Estimates, from a fitted model

# ML-estimated band gap energy [electronvolts]; ML-estimated Young's modulus [GPa]
AsSBr: 2.40 23
Li2Er4ZrSe7O24: 4.72 73
Cu1.95ZnSn0.296Ge0.074Si0.64Se4: 1.59 72
SrTmAgTe3: 1.47 52
In0.3Ga0.7AgTe2: 1.18 45
barium erbium cobalt oxide (Ba3ErCo2O9): 0.95 120
cubic Cu3NbS3.89Se0.11 [P-43m, cubic]: 2.54 63
Yb4Ti(SeO)4: 0.88 100